bilayer RhTeBi | ML-r²SCAN+rVV10 (remark: this method failed a lab check) | separation work 0.547 J/m2
Cr3Au2 (I4/mmm), Au and Cr on each other's sites, charge: 0 | ML-DFT-r2SCAN | formation energy of a close antisite pair 0.59 eV